Estimates for ideal, clean interfaces

Calculations on a Zr(0001)/PtSi(210) stack with ML-r²SCAN+rVV10 (remark: this method has passed no lab check, and failed one on pairs that react) yield a reversible work per unit area to separate the interface into two free surfaces of 3.73 J/m2.

Calculations on Ca4P2O(110) (I4/mmm) grown on Ag2ZnSiS4(010) (Pc) with ML-r²SCAN+rVV10 yield a work per unit area to separate the interface into two free surfaces of 0.82 J/m2.

With ML-r²SCAN+rVV10, we obtain for Ho(10-10) (P63/mmc) grown on K2Pt(111) (Fm-3m) (remark: this method failed a lab check: work of separation) a work per unit area to separate the interface into two free surfaces of 1.3 J/m2.

Calculations on TmMg(100) (Pm-3m) grown on CoGe(001) (C2/m) with ML-r²SCAN+rVV10 yield a work per unit area to separate the interface into two free surfaces of 3.93 J/m2.

Calculations on KMgF3(110) (Pm-3m) grown on Rb2PtCl6(110) (Fm-3m) with ML-r²SCAN+rVV10 yield a work per unit area to separate the interface into two free surfaces of 0.37 J/m2.

With ML-r²SCAN+rVV10, we obtain for R-3 CaPtF6(01-12) on P3121 GaPO4(10-10) a work per unit area to separate the interface into two free surfaces of 0.7 J/m2.

Calculations on a Co(0001)/SrHfO3(001) stack with ML-r²SCAN+rVV10 (remark: this method failed a lab check: a work of adhesion's change between two substrates) yield a reversible work per unit area to separate the interface into two free surfaces of 1.55 J/m2.

With ML-r²SCAN+rVV10, we obtain for an In(101)/NiSi(111) stack (remark: this method has passed no lab check, and failed one on pairs that react) a reversible work per unit area to separate the interface into two free surfaces of 1.81 J/m2.

Calculations on Pa-3 PdSb2(100) on Fm-3m CaO(100) with ML-r²SCAN+rVV10 (remark: this method failed a lab check: work of separation) yield a work per unit area to separate the interface into two free surfaces of 0.54 J/m2.

Calculations on NbB2(0001) (P6/mmm) grown on Te2O5(100) (P21) with ML-r²SCAN+rVV10 (remark: this method failed a lab check: work of separation) yield a work per unit area to separate the interface into two free surfaces of 4.21 J/m2.

With ML-r²SCAN+rVV10, we obtain for Ho(0001) (P63/mmc) grown on TiO2(101) (P42/mnm) (remark: this method failed a lab check: work of separation) a work per unit area to separate the interface into two free surfaces of 3.03 J/m2.

With ML-r²SCAN+rVV10, we obtain for Nb5Ge3(110) (I4/mcm) grown on MgBe2N2(0001) (P-3m1) (remark: this method failed a lab check: work of separation) a work per unit area to separate the interface into two free surfaces of 2.11 J/m2.

Calculations on PdSb2(100) (Pa-3) grown on TiSe2(0001) (P-3m1) with ML-r²SCAN+rVV10 yield a work per unit area to separate the interface into two free surfaces of 0.39 J/m2.

Calculations on PtSe2(0001) (P-3m1) grown on SrPd2(111) (Fd-3m) with ML-r²SCAN+rVV10 yield a work per unit area to separate the interface into two free surfaces of 1.4 J/m2.

Calculations on Ni3S2(01-12) (R32) grown on WN(0001) (P-6m2) with ML-r²SCAN+rVV10 yield a work per unit area to separate the interface into two free surfaces of 3.79 J/m2.

Calculations on Si3Ge(112) (P-4m2) [diamond structure (110)] grown on GdScO3(001) (Pnma) with ML-r²SCAN+rVV10 yield a work per unit area to separate the interface into two free surfaces of 2.03 J/m2.